Estimates, from a fitted model

For each compound: ML-estimated band gap energy [electronvolts]; ML-estimated Debye temperature [K]; ML-estimated thermal conductivity [W/(cm K)]; ML-estimated melting point [kelvin]; ML-estimated energy of formation [eV/atom]
Ag3As0.66Sb0.34S3 is 2.0, 136, 0.00267, 750, -0.17
LiSb3PbSe6 is 0.9, 183, 0.0057, 883, -0.43
LiNb0.05Co1.95O4 is 1.1, 481, 0.060, 1457, -1.55
Y2TiZnO6 is 3.6, 505, 0.0256, 1985, -3.33
RbCe2Ag3Te5 is 1.1, 153, 0.0060, 1242, -1.05
InAgO3 (R-3, No. 148) is 1.7, 354, 0.056, 1314, -0.89
RbGa8Ag5Sb2S18 is 2.4, 229, 0.0062, 1068, -0.70
Cs2Ag0.08Hg0.92Se2 is 2.5, 111, 0.00371, 859, -0.99